Estimates, from a fitted model

Columns: ML-estimated melting point [K]; ML-estimated Debye temperature [K]
Yb₃As₅ (Cmcm, #63): 1523 236
P2/c LuNbTe4: 1500 170
Nb₀.₂₅Ta₀.₇₅C₀.₉₆₉: 3910 625
Co₂Mn₃: 1517 430
Gd₂.₉₈Nd₀.₀₂Ga₅O₁₂: 2039 511
Cs3PrI6: 950 97.0
manganese germanium phosphide: 1169 368
Ga₃Sm: 1301 279
InPdOs: 1521 242
Cd₃Nb₂O₈: 1632 342
ZrCa₂O₄: 2522 563
In₂Te₂Se: 1015 162
Ga₅Tm₃S₁₂: 1345 299
In5Ag7Te8Se3: 1037 149
CaSr: 1000 176
EuB4: 2533 614